Surrogate-model predictions

ML-predicted r2SCAN+rVV10 predicts that Pna21 BeSiN2(010) on Fm-3m KI(110) has an interfacial work of separation of 0.43 J/m².
ML-predicted r2SCAN+rVV10 predicts that the cesium tellurium chloride (111)/vanadium pentoxide (001) interface has an interfacial work of separation of 0.21 J/m².
ML-predicted r2SCAN+rVV10 gives the neodymium aluminate (11-20)/aluminum nitride (11-20) interface an interfacial work of separation of 2.11 J/m².
ML-predicted r2SCAN+rVV10 predicts that the tantalum diarsenide (10-1)/palladium monogermanide (101) interface has an interfacial work of separation of 2.17 J/m².
ML-predicted r2SCAN+rVV10 gives the aluminum(111)/lanthanum hexaboride (111) interface an interfacial work of separation of 1.32 J/m².
ML-predicted r2SCAN+rVV10 gives the cobalt aluminide (110)/ZrPtGe(001) interface an interfacial work of separation of 3.47 J/m².
ML-predicted r2SCAN+rVV10 predicts that the niobium arsenide (103)/vanadium nitride (100) interface has an interfacial work of separation of 1.41 J/m².
ML-predicted r2SCAN+rVV10 predicts that the YPt2(111)/diplatinum silicide (101) interface has an interfacial work of separation of 3.18 J/m².
ML-predicted r2SCAN+rVV10 predicts that the rhodium(111)/tungsten diselenide (0001) interface (remark: this method failed a lab check: work of separation) has an interfacial work of separation of 1.26 J/m².
ML-predicted r2SCAN+rVV10 predicts that the SRO(010)/AlInN2(100) [wurtzite (11-20)] interface (remark: this method failed a lab check: work of separation) has an interfacial work of separation of 3.43 J/m².
ML-predicted r2SCAN+rVV10 gives the beryllium(0001)/cadmium telluride (111)A interface (remark: this method failed a lab check: work of separation) an interfacial work of separation of 0.61 J/m².
ML-predicted r2SCAN+rVV10 predicts that the orthorhombic perovskite-type lanthanum gallate (010)–rhenium(0001) interface (remark: this method failed a lab check: a work of adhesion's change between two substrates) has an interfacial work of separation of 2.54 J/m².